Surrogate-model predictions

compound & method & remark & interface separation energy [J/m^2] \\
\hline
film of strontium(0001) on rhombohedral germanium telluride (11$\bar{2}$0) & ML-estimated r²SCAN+rVV10 & this method failed a lab check: work of separation & 1.35 \\
film of aluminum nitride (11$\bar{2}$0) on silica(110) [I$\bar{4}$2d] & ML-estimated r²SCAN+rVV10 & - & 1.85 \\